Surrogate-model predictions

| crystal | symmetry | system | functional | result |
|---|---|---|---|---|
| BeO | P63mc | migration of interstitial gallium, wurtzite, charge +1 | surrogate r2SCAN | kinetic barrier to long-range diffusion 0.8 eV |
| HfSiO4 | I41/amd | migration of interstitial Fe, zircon-type, charge +1 | ML-HSE06 | migration enthalpy 0.52 eV |
| CdTe | - | N on Te moving with a neighbouring V_Te in the +1 charge state, zinc-blende | ML-estimated r2SCAN | migration barrier 1.54 eV |
| bixbyite In2O3 | - | interstitial Ge atoms [+4] | surrogate HSE06 | kinetic barrier to long-range diffusion 1.49 eV |
| GeO2 | - | 0 state of Pd_i, rutile | ML-predicted HSE06 | rate-limiting migration barrier 0.35 eV |
| ZrO2 | P21/c | interstitial Na diffusion, monoclinic, charge +1 | ML-estimated HSE06 | migration barrier 2.28 eV |
| BAs | - | interstitial Pt atom, q = 0, zinc-blende | ML-predicted r2SCAN | activation energy for migration 1.22 eV |
| wurtzite AlN | - | Bi_i with charge +1 | surrogate HSE06 | migration enthalpy 1.44 eV |